Approximate values from a learned model for possibly hypothetical materials

compound  space group  case  method  remark  result
Fe2Ta5In  I4/mmm  -  ML-r2SCAN  -  shear modulus G 69 GPa
ReInBa7SbN2  Cmmm  -  ML-r²SCAN+rVV10  -  bulk modulus 32.3 GPa
Pd5SbSe2  I4/mmm  -  ML-r2SCAN  -  electrical resistivity at 300 K 51 μΩ·cm
a-Si–W–O–N (18.9 at.% Si, 11.6 at.% W, 64 at.% O and 5.6 at.% N)  -  -  ML-r²SCAN with HSE06's shift  a learned potential made the glass; this method failed a lab check  predicted Tauc bandgap Eg 4.07 eV
Y3Sb10Te18As7S6  P4/n  Sb and Y on each other's sites, charge: 0  ML-r²SCAN+rVV10  -  swap energy ΔE_swap for two nearby atoms 0.34 eV
ordered Ba1.5Ca0.5Si  Ibam  potassium dopant on a barium site  ML-HSE06  further charges may be stable  (0/-) thermodynamic transition level above the valence band edge 0.00 eV
cubic RbBr(110) grown on cubic PbSe(100), lattice match 2  -  -  ML-r²SCAN+rVV10  this method failed a lab check  ideal work of separation 0.29 J m⁻²
Pt8Cr2V(010) surface  Immm  -  ML-r2SCAN  -  surface energy 2.03 J m⁻²
cubic Nb(110) grown on cubic BaO(100)  -  -  ML-r²SCAN+rVV10  this method failed a lab check  ideal work of separation 1.26 J m⁻²
Cs6BaPtPb3O12  Cmcm  -  ML-r2SCAN  -  static dielectric constant 12.8
ThCu2Na2Te4  Pm  -  ML-HSE06  -  formation energy per atom -0.94 eV atom⁻¹
InLiF4  Pbcn  -  ML-HSE06  -  predicted Eg 6.78 eV
amorphous Si68Zr12P12Ca8 oxynitride with 64% N  -  -  ML-r²SCAN+rVV10  a learned potential made the glass  Young's modulus E 159 GPa
TiP  R-3m  -  ML-r²SCAN+rVV10  -  predicted Eg 0.00 eV
GaZnSr2N(001) surface  P21/m  -  ML-r2SCAN  -  electron work function 2.34 eV
C2/m ZnV2O6(001) on P42/mnm MgF2(100)  -  -  ML-r²SCAN+rVV10 with HSE06 band edges  -  valence band discontinuity ΔEv (positive if higher in the film) 3.23 eV
β-Al1.25Ga0.75O3/β-Ga2O3 on β-In0.25Ga1.75O3(010)  -  -  an ML model of a dielectric-dependent hybrid + SOC  this method failed a lab check  valence band discontinuity ΔEv (positive if higher in the first layer) -0.07 eV
BaSe2O4F2·Li2O  C2/c  -  ML-r2SCAN  -  high-frequency dielectric constant ε∞ (r2SCAN) 2.72
hexagonal MoTe2(0001) covered by cubic RuAl(110)  -  -  ML-r²SCAN+rVV10 with HSE06 band edges  this method failed a lab check  electron injection barrier 0.43 eV
Ca4Lu3Ga  P4/mmm  -  ML-r2SCAN  -  bulk modulus 31.0 GPa
FeAlMn3ZrO8  C2/m  -  ML-r²SCAN+U  without LO-TO splitting  ω_max(Γ) 716 cm-1
Nb3MgO6  P-62m  -  ML-PBEsol  -  formation energy per atom -2.53 eV atom⁻¹
AlMgYS4(001) surface  Imma  from the bulk band edges  ML-HSE06  -  ionization energy 6.60 eV
Y3Ga3SiGe6Rh10  Amm2  (001) surface  ML-r2SCAN  -  electron work function 3.89 eV
Al4Ag12Rh13Si16  I-43m  -  ML-PBEsol  -  shear modulus G 48.3 GPa
FeGeSi30  P1  -  ML-r2SCAN  -  predicted Eg 0.36 eV
MgBiAgCl6  R-3c  -  ML-r²SCAN+rVV10  -  predicted Eg 3.24 eV
V2ZrO5  Pmc21  -  ML-PBEsol+U  -  high-frequency relative permittivity 6.90
La3Mg3PtAu2  P-62m  -  ML-r2SCAN  -  shear modulus G 20.0 GPa
KGe3AsP2  Pmc21  -  ML-r2SCAN  -  bulk modulus 24.8 GPa
IrNi3La4  Pm  -  ML-r2SCAN  -  predicted Eg 0.00 eV
a-AlSe (atomic ratio Al:Se = 7:93)  -  -  ML-r²SCAN with HSE06's shift  a learned potential made the glass; this method failed a lab check  predicted Tauc bandgap Eg 1.42 eV